Estimates, from a fitted model

# ML-estimated band gap [eV]; ML-estimated Young modulus [GPa]
BaMnTeO 2.03 56
SrNa4(BO3)2 5.09 70
LaH2SiO3F3 8.04 85
K2Ta2Ti3O10 1.39 193
Te0.98S0.02 0.39 41.5
K3Y3P4 1.52 53
Hg0.9Cd0.1S 1.29 39.7
RbInTe2O6 3.93 55